# Neural-network predictions (not calculations)

We ran ML-r2SCAN and r2SCAN+rVV10 on C8H10CdCl2N4 in F222 and found that its optical dielectric constant is 2.8. When LuTlSe2 in R-3m is calculated with ML-HSE06, the optical dielectric constant is 7.4.